ML-r2SCAN with HSE06's shift predicts that amorphous lanthanum-antimony-tellurium (41 at.% La, 12 at.% Sb and 47 at.% Te) (remark: a learned potential made the glass; this method failed a lab check) has a predicted Tauc gap of 1.69 eV.